Estimates from a network trained on simulations for materials that may not exist:

Calculations on the Al₀.₄₃₇₅In₀.₅₆₂₅As/In₀.₆₂₅Al₀.₀₆₂₅Ga₀.₃₁₂₅As₀.₇₅Sb₀.₂₅ interface (substrate: InP(110)) with ML-HSE06 with spin–orbit coupling (remark: this method failed a lab check) yield a valence band discontinuity ΔE_v (positive if higher in In₀.₅₆₂₅Al₀.₄₃₇₅As) of -0.59 eV.

Calculations on the AlSb/Ga₀.₅₆₂₅In₀.₄₃₇₅As interface (substrate: InP₀.₆₈₇₅Sb₀.₃₁₂₅(001)) with ML-HSE06 with spin–orbit coupling (remark: this method failed a lab check) yield a valence band discontinuity ΔE_v (positive if higher in AlSb) of 0.03 eV.

With ML-HSE06 with spin–orbit coupling, we obtain for the GaP₀.₁₈₇₅As₀.₈₁₂₅/AlSb₀.₀₆₂₅As₀.₉₃₇₅ interface (substrate: GaAs(001)) (remark: this method failed a lab check) a valence band discontinuity ΔE_v (positive if higher in GaAs₀.₈₁₂₅P₀.₁₈₇₅) of 0.36 eV.

Calculations on Zn0.9375Cd0.0625Se/Si on GaAs(110) with ML-HSE06 with spin–orbit coupling (remark: this method failed a lab check) yield a valence band discontinuity ΔE_v (positive if higher in Zn₀.₉₃₇₅Cd₀.₀₆₂₅Se) of -0.87 eV.

With ML-HSE06 with spin–orbit coupling, we obtain for the GaN/Ga₀.₈₁₂₅In₀.₁₈₇₅N interface (substrate: Al₀.₅Ga₀.₅N(0001)) (remark: this method failed a lab check) a valence band discontinuity ΔE_v (positive if higher in GaN) of -0.26 eV.

Calculations on In0.125Al0.25Ga0.625As0.5625Sb0.4375/In0.5Al0.4375Ga0.0625As on InP(110) with ML-HSE06 with spin–orbit coupling (remark: this method failed a lab check) yield a valence band discontinuity ΔE_v (positive if higher in In₀.₁₂₅Al₀.₂₅Ga₀.₆₂₅As₀.₅₆₂₅Sb₀.₄₃₇₅) of 0.52 eV.

Calculations on the In₀.₃₁₂₅Ga₀.₆₈₇₅As₀.₂₅Sb₀.₇₅/Al₀.₂₅In₀.₇₅P interface (substrate: InAs(110)) with ML-HSE06 with spin–orbit coupling (remark: this method failed a lab check) yield a valence band discontinuity ΔE_v (positive if higher in In₀.₃₁₂₅Ga₀.₆₈₇₅As₀.₂₅Sb₀.₇₅) of 0.87 eV.

Calculations on the Hg₀.₃₇₅Cd₀.₁₂₅Mg₀.₅Te/CdTe₀.₆₂₅S₀.₃₇₅ interface (substrate: CdTe(001)) with ML-HSE06 with spin–orbit coupling (remark: this method failed a lab check) yield a valence band discontinuity ΔE_v (positive if higher in Hg₀.₃₇₅Cd₀.₁₂₅Mg₀.₅Te) of 0.00 eV.

With ML-HSE06 with spin–orbit coupling, we obtain for the Ge₀.₅₃₁₂₅Si₀.₄₆₈₇₅/Hg₀.₀₆₂₅Zn₀.₇₅Cd₀.₁₈₇₅S₀.₂₅Se₀.₇₅ interface (substrate: GaAs(001)) (remark: this method failed a lab check) a valence band discontinuity ΔE_v (positive if higher in Si₀.₄₆₈₇₅Ge₀.₅₃₁₂₅) of 1.12 eV.

With ML-HSE06 with spin–orbit coupling, we obtain for the Ge₀.₇₁₈₇₅Si₀.₂₈₁₂₅/InAs interface (substrate: Ge(110)) (remark: this method failed a lab check) a valence band discontinuity ΔE_v (positive if higher in Si₀.₂₈₁₂₅Ge₀.₇₁₈₇₅) of -0.06 eV.

With ML-HSE06 with spin–orbit coupling, we obtain for GaAs/In0.25Ga0.75Sb on InSb(110) (remark: this method failed a lab check) a valence band discontinuity ΔE_v (positive if higher in GaAs) of -0.08 eV.

With ML-HSE06 with spin–orbit coupling, we obtain for the Al₀.₉₃₇₅In₀.₀₆₂₅Sb/Al₀.₁₂₅In₀.₈₇₅As interface (substrate: InP₀.₅₆₂₅Sb₀.₄₃₇₅(001)) (remark: this method failed a lab check) a valence band discontinuity ΔE_v (positive if higher in In₀.₀₆₂₅Al₀.₉₃₇₅Sb) of 0.18 eV.

With ML-HSE06 with spin–orbit coupling, we obtain for the AlP₀.₁₈₇₅As₀.₈₁₂₅/Ga₀.₀₆₂₅Al₀.₉₃₇₅As interface (substrate: GaAs₀.₅₆₂₅P₀.₄₃₇₅(110)) (remark: this method failed a lab check) a valence band discontinuity ΔE_v (positive if higher in AlAs₀.₈₁₂₅P₀.₁₈₇₅) of -0.16 eV.

With ML-HSE06 with spin–orbit coupling, we obtain for the GaN/Cd₀.₈₇₅Hg₀.₁₂₅O interface (substrate: GaN(101̄0)) (remark: this method failed a lab check) a valence band discontinuity ΔE_v (positive if higher in GaN) of -0.42 eV.

Calculations on the In₀.₅Al₀.₁₂₅Ga₀.₃₇₅As/Al₀.₄₃₇₅In₀.₅₆₂₅P interface (substrate: InP(001)) with ML-HSE06 with spin–orbit coupling (remark: this method failed a lab check) yield a valence band discontinuity ΔE_v (positive if higher in In₀.₅Al₀.₁₂₅Ga₀.₃₇₅As) of 0.46 eV.

With ML-HSE06 with spin–orbit coupling, we obtain for the Al₀.₆₈₇₅In₀.₃₁₂₅As/Cd₀.₃₇₅Zn₀.₆₂₅Se interface (substrate: InP(001)) (remark: this method failed a lab check) a valence band discontinuity ΔE_v (positive if higher in In₀.₃₁₂₅Al₀.₆₈₇₅As) of 0.58 eV.

With ML-HSE06 with spin–orbit coupling, we obtain for the In₀.₁₂₅Al₀.₆₂₅Ga₀.₂₅Sb/Ga₀.₁₂₅Al₀.₈₇₅N interface (substrate: GaN(101̄0)) (remark: this method failed a lab check) a valence band discontinuity ΔE_v (positive if higher in In₀.₁₂₅Al₀.₆₂₅Ga₀.₂₅Sb) of 2.43 eV.

Calculations on the InP/Ga₀.₆₂₅Al₀.₃₇₅Sb interface (substrate: InAs(001)) with ML-HSE06 with spin–orbit coupling (remark: this method failed a lab check) yield a valence band discontinuity ΔE_v (positive if higher in InP) of -0.73 eV.

Calculations on MgS0.3125Se0.6875/InP on ZnTe(001) with ML-HSE06 with spin–orbit coupling (remark: this method failed a lab check) yield a valence band discontinuity ΔE_v (positive if higher in MgS₀.₃₁₂₅Se₀.₆₈₇₅) of -1.41 eV.

With ML-HSE06 with spin–orbit coupling, we obtain for the InSb/MgTe₀.₂₅Se₀.₇₅ interface (substrate: In₀.₅Ga₀.₅Sb(001)) (remark: this method failed a lab check) a valence band discontinuity ΔE_v (positive if higher in InSb) of 1.82 eV.

Calculations on AlP0.75Sb0.25/In0.1875Al0.375Ga0.4375As on GaAs(001) with ML-HSE06 with spin–orbit coupling (remark: this method failed a lab check) yield a valence band discontinuity ΔE_v (positive if higher in AlP₀.₇₅Sb₀.₂₅) of -0.19 eV.

Calculations on Ge/Si0.3125Ge0.6875 on Si0.6875Ge0.3125(001) with ML-HSE06 with spin–orbit coupling (remark: this method failed a lab check) yield a valence band discontinuity ΔE_v (positive if higher in Ge) of 0.33 eV.

With ML-HSE06 with spin–orbit coupling, we obtain for In0.25Al0.75Sb/In0.0625Ga0.9375Sb on GaAs0.3125Sb0.6875(110) (remark: this method failed a lab check) a valence band discontinuity ΔE_v (positive if higher in In₀.₂₅Al₀.₇₅Sb) of -0.23 eV.

With ML-HSE06 with spin–orbit coupling, we obtain for the Ga₀.₈₇₅In₀.₁₂₅As/Ge₀.₈₇₅Si₀.₁₂₅ interface (substrate: GaAs(001)) (remark: this method failed a lab check) a valence band discontinuity ΔE_v (positive if higher in In₀.₁₂₅Ga₀.₈₇₅As) of -0.40 eV.